Estimates for ideal, clean interfaces

ML-r²SCAN+rVV10 run on rhombohedral Ti5Al2C3(0001)/cubic HfW2(110) finished: work of separation per unit area = 4.37 J/m^2